Compound & Method & Remark & Result \\
\hline
orthorhombic Sb$_{2}$S$_{3}$(101)/orthorhombic antiperovskite Sr$_{3}$SiO(100) heterojunction & ML-r²SCAN+rVV10 with HSE06 band edges & - & E$_{v}$(Sb$_{2}$S$_{3}$) - E$_{v}$(Sr$_{3}$SiO) -1.35 eV \\
cubic Ag$_{2}$O(110)/orthorhombic PbZrO$_{3}$(011) heterojunction & ML-r²SCAN+rVV10 with HSE06 band edges & - & E$_{v}$(Ag$_{2}$O) - E$_{v}$(PbZrO$_{3}$) 0.58 eV \\
cubic BeSe(110)/α-CdP$_{2}$(110) heterojunction & ML-r²SCAN+rVV10 with HSE06 band edges & - & E$_{v}$(BeSe) - E$_{v}$(CdP$_{2}$) -0.83 eV \\
rhombohedral KLaS$_{2}$(10$\bar{1}$4)/antifluorite Na$_{2}$O(110) heterojunction & ML-r²SCAN+rVV10 with HSE06 band edges & - & E$_{v}$(KLaS$_{2}$) - E$_{v}$(Na$_{2}$O) 0.48 eV \\
sodalite-type Ca$_{4}$Al$_{6}$O$_{13}$(100)/tetragonal CdGeAs$_{2}$(101) heterojunction & ML-r²SCAN+rVV10 with HSE06 band edges & - & E$_{v}$(Ca$_{4}$Al$_{6}$O$_{13}$) - E$_{v}$(CdGeAs$_{2}$) -2.73 eV \\
tetragonal GeO$_{2}$(110)/hexagonal ZnO(11$\bar{2}$0) heterojunction & ML-r²SCAN+rVV10 with HSE06 band edges & - & E$_{v}$(GeO$_{2}$) - E$_{v}$(ZnO) -1.38 eV \\
R-3c ZnCO3(10-14) on P42/mnm SnO2(100) & ML-r²SCAN+rVV10 with HSE06 band edges & - & E$_{v}$(ZnCO$_{3}$) - E$_{v}$(SnO$_{2}$) 0.51 eV \\
rock-salt MgO(100)/cubic LaAlO$_{3}$(110) heterojunction, coincidence cell 2 & ML-r²SCAN+rVV10 with HSE06 band edges & - & E$_{v}$(MgO) - E$_{v}$(LaAlO$_{3}$) 0.99 eV \\
P63/mmc MoTe2(0001) on Fm-3m LiBr(100) & ML-r²SCAN+rVV10 with HSE06 band edges & - & E$_{v}$(MoTe$_{2}$) - E$_{v}$(LiBr) 2.02 eV \\
cubic CoAl$_{2}$O$_{4}$(100)/cubic CsPbCl$_{3}$(100) heterojunction & ML-r²SCAN+rVV10 with HSE06 band edges & - & E$_{v}$(CoAl$_{2}$O$_{4}$) - E$_{v}$(CsPbCl$_{3}$) -1.38 eV \\
orthorhombic Ag$_{2}$BaSnS$_{4}$(001)/monoclinic Al$_{2}$O$_{3}$(100) heterojunction & ML-r²SCAN+rVV10 with HSE06 band edges & - & E$_{v}$(Ag$_{2}$BaSnS$_{4}$) - E$_{v}$(Al$_{2}$O$_{3}$) 2.58 eV \\
C2/c Y2MoO6(100) on Pnma Sr2Si(100) & ML-r²SCAN+rVV10 with HSE06 band edges & - & E$_{v}$(Y$_{2}$MoO$_{6}$) - E$_{v}$(Sr$_{2}$Si) -2.85 eV \\
cubic SrF$_{2}$(111)/monoclinic Al$_{2}$O$_{3}$(100) heterojunction & ML-r²SCAN+rVV10 with HSE06 band edges & - & E$_{v}$(SrF$_{2}$) - E$_{v}$(Al$_{2}$O$_{3}$) -2.49 eV \\
tetragonal MgF$_{2}$(100)/wurtz-stannite Cu$_{2}$HgSiS$_{4}$(010) heterojunction & ML-r²SCAN+rVV10 with HSE06 band edges & - & E$_{v}$(MgF$_{2}$) - E$_{v}$(Cu$_{2}$HgSiS$_{4}$) -5.42 eV \\
cubic GaAs(110)/monoclinic ZrS$_{3}$(001) heterojunction & ML-r²SCAN+rVV10 with HSE06 band edges & - & E$_{v}$(GaAs) - E$_{v}$(ZrS$_{3}$) 1.47 eV \\
cubic GaAs(110)/orthorhombic BiVO$_{4}$(001) heterojunction & ML-r²SCAN+rVV10 with HSE06 band edges & - & E$_{v}$(GaAs) - E$_{v}$(BiVO$_{4}$) 3.02 eV \\
hexagonal InGaO$_{3}$(0001)/trigonal MgCl$_{2}$(0001) heterojunction & ML-r²SCAN+rVV10 with HSE06 band edges & - & E$_{v}$(InGaO$_{3}$) - E$_{v}$(MgCl$_{2}$) 0.81 eV \\
C-type Lu$_{2}$O$_{3}$(110)/cubic SiGe(110) heterojunction & ML-r²SCAN+rVV10 with HSE06 band edges & - & E$_{v}$(Lu$_{2}$O$_{3}$) - E$_{v}$(SiGe) -3.81 eV \\
cubic CeO$_{2}$(111)/orthorhombic InGaN$_{2}$(100) [wurtzite (11-20)] heterojunction & ML-r²SCAN+rVV10 with HSE06 band edges & - & E$_{v}$(CeO$_{2}$) - E$_{v}$(InGaN$_{2}$) -1.67 eV \\
chalcopyrite CuAlTe$_{2}$(110)/orthorhombic RbO(001) heterojunction & ML-r²SCAN+rVV10 with HSE06 band edges & - & E$_{v}$(CuAlTe$_{2}$) - E$_{v}$(RbO) -0.56 eV \\
I-42d AgInSe2(101) on P21/c HfO2(11-1) & ML-r²SCAN+rVV10 with HSE06 band edges & - & E$_{v}$(AgInSe$_{2}$) - E$_{v}$(HfO$_{2}$) 2.52 eV \\
F-43m InSb(100) on C2/m Ga2O3(100) & ML-r²SCAN+rVV10 with HSE06 band edges & - & E$_{v}$(InSb) - E$_{v}$(Ga$_{2}$O$_{3}$) 3.88 eV \\
P3121 BeF2(10-11) on Fm-3m Na2Te(110) & ML-r²SCAN+rVV10 with HSE06 band edges & - & E$_{v}$(BeF$_{2}$) - E$_{v}$(Na$_{2}$Te) -6.31 eV \\
F-43m TbNiSb(110) on Fd-3m Ge(110) & ML-r²SCAN+rVV10 with HSE06 band edges & 4f levels left out & E$_{v}$(TbNiSb) - E$_{v}$(Ge) -0.26 eV \\
rhombohedral RbHoSe$_{2}$(0001)/rhombohedral Bi$_{2}$GeTe$_{4}$(0001) heterojunction & ML-r²SCAN+rVV10 with HSE06 band edges & 4f levels left out & E$_{v}$(RbHoSe$_{2}$) - E$_{v}$(Bi$_{2}$GeTe$_{4}$) 0.88 eV \\
Fm-3m CaF2(111) on R-3m Sb2Te2Se(0001) & ML-r²SCAN+rVV10 with HSE06 band edges & - & E$_{v}$(CaF$_{2}$) - E$_{v}$(Sb$_{2}$Te$_{2}$Se) -4.91 eV \\
orthorhombic Bi$_{2}$TeO$_{5}$(100)/tetragonal CdZnTe$_{2}$(100) [zincblende (110)] heterojunction, coincidence cell 2 & ML-r²SCAN+rVV10 with HSE06 band edges & - & E$_{v}$(Bi$_{2}$TeO$_{5}$) - E$_{v}$(CdZnTe$_{2}$) -1.73 eV \\
tetragonal MgF$_{2}$(110)/rhombohedral InSe(0001) heterojunction & ML-r²SCAN+rVV10 with HSE06 band edges & - & E$_{v}$(MgF$_{2}$) - E$_{v}$(InSe) -5.69 eV \\
spinel Mg$_{2}$GeO$_{4}$(111)/monoclinic Ga$_{2}$O$_{3}$(100) heterojunction & ML-r²SCAN+rVV10 with HSE06 band edges & - & E$_{v}$(Mg$_{2}$GeO$_{4}$) - E$_{v}$(Ga$_{2}$O$_{3}$) 0.03 eV \\
orthorhombic SrN$_{6}$(001)/tetragonal SnO(001) heterojunction & ML-r²SCAN+rVV10 with HSE06 band edges & - & E$_{v}$(SrN$_{6}$) - E$_{v}$(SnO) -3.05 eV \\
rhombohedral AlF$_{3}$(10$\bar{1}$4)/cubic LaAlO$_{3}$(110) heterojunction & ML-r²SCAN+rVV10 with HSE06 band edges & - & E$_{v}$(AlF$_{3}$) - E$_{v}$(LaAlO$_{3}$) -3.64 eV \\
orthorhombic GdAlO$_{3}$(001)/monoclinic Cu$_{2}$SnS$_{3}$(010) heterojunction & ML-r²SCAN+rVV10 with HSE06 band edges & 4f levels left out & E$_{v}$(GdAlO$_{3}$) - E$_{v}$(Cu$_{2}$SnS$_{3}$) -3.03 eV \\